Machine-learning estimates for possibly hypothetical materials (not simulated directly):

ML-DFT (r2SCAN) run on W5Sb4 (I4/m, #87) finished: resistivity ρ at 300 K = 48 μΩ·cm
ML-DFT (r2SCAN) run on GaGeSi (C2/c, #15) finished: resistivity ρ at 300 K = 34 μΩ·cm